Values estimated by a neural network for real and hypothetical materials:

Task: estimate the ML-DFT-r2SCAN result for La7Rh3 intermetallic in Pnma.
Answer: Debye temp. 146 K

Q: What does ML-DFT-r2SCAN give for Tl2RaHf2O8 (thallium radium hafnium oxide) in P-42m?
A: The effective mass of conduction electrons within the a–b plane is 0.37 m_0.

Task: estimate the ML-DFT-r2SCAN result for UNbIr2 in P4/mmm.
Answer: saturation magnetization 0.095 T

Q: What does ML-r²SCAN+U and HSE06 give for K2VO(P2O7) in P4bm?
A: The maximum longitudinal piezoelectric strain coefficient is 7.4 pC/N.